Formula, Symmetry, Functional, Estimated band gap [eV]
Zn7GaAl4, P-3m1, ML-r²SCAN, 0.0
K10O3I4, I4/mmm, ML-r2SCAN+rVV10, 1.4
V3MoNi2, Cmmm, ML-r²SCAN, 0.0
PtSn5, I4/mcm, ML-r²SCAN, 0.0
Pb3O, P6_3/mcm, ML-r²SCAN, 0.0
BaCoW2O8, C2/m, ML-r2SCAN+U, 3.5
VFe3Ni4Pt4, F-43m, ML-r²SCAN, 0.0
KRhIr2B2, Cmmm, ML-r²SCAN, 0.0
ZnGaCoS4, I-4, ML-TASK, 1.0
Tl3Mn2PaSe6, C2/m, ML-r2SCAN+rVV10, 1.0
Mg3Sb2As4, I4122, ML-r2SCAN+rVV10, 0.8
YScMg14, P4/mmm, ML-r²SCAN, 0.0